Machine-learning estimates for real and hypothetical materials (not first-principles results):

AlGa3Ge36 (space group I-4) | ML-r2SCAN meta-GGA | intrinsic resistivity at 300 K: 37.0 micro-ohm cm
MgPt3Bi3 (space group R-3) | ML-r2SCAN meta-GGA | intrinsic resistivity at 300 K: 53 micro-ohm cm
Li-Sm-Ga compound Li2Sm2Ga3 (space group #63) | ML-r2SCAN meta-GGA | intrinsic resistivity at 300 K: 75 micro-ohm cm
tantalum vanadium molybdenum carbide TaV8Mo2C7 (space group #66) | ML-r2SCAN meta-GGA | intrinsic resistivity at 300 K: 41.6 micro-ohm cm
magnesium nitride Mg2N (space group #166) | ML-DFT (PBEsol) | intrinsic resistivity at 300 K: 8.5 micro-ohm cm
Sc-Ir-Au compound Sc5IrAu2 (space group #55) | ML-r2SCAN meta-GGA | intrinsic resistivity at 300 K: 108 micro-ohm cm
Ca-Ag-In compound CaAg3In2 (space group #141) | ML-r2SCAN meta-GGA | intrinsic resistivity at 300 K: 21.3 micro-ohm cm
Hf-Pd-Ag compound HfPdAg (space group #63) | ML-DFT (PBEsol) | intrinsic resistivity at 300 K: 14.2 micro-ohm cm
Tc-Cr compound Tc5Cr3 (space group #189) | ML-r2SCAN meta-GGA | intrinsic resistivity at 300 K: 33.5 micro-ohm cm
YNiPt2 (space group P-42m) | ML-DFT (PBEsol) | intrinsic resistivity at 300 K: 21.9 micro-ohm cm
Mn-Pd-Ga compound MnPd7Ga2 (space group #139) | ML-DFT (PBEsol) | intrinsic resistivity at 300 K: 12.0 micro-ohm cm
Ca4NiRh2SbZn2 (space group #15) | ML-r2SCAN meta-GGA | intrinsic resistivity at 300 K: 42.1 micro-ohm cm
hafnium arsenide HfAs (space group #198) | ML-PBEsol + spin-orbit coupling | intrinsic resistivity at 300 K: 22.8 micro-ohm cm
Hf4TlGaPbN2 (space group P3m1) | ML-DFT (PBEsol) | intrinsic resistivity at 300 K: 21.3 micro-ohm cm
gold indium antimonide Au4In3Sb3 (space group #156) | ML-r2SCAN meta-GGA | intrinsic resistivity at 300 K: 37.6 micro-ohm cm
Li-Ga-Pt-Au compound Li5Ga3Pt4Au6 (space group #44) | ML-r2SCAN meta-GGA | intrinsic resistivity at 300 K: 13.9 micro-ohm cm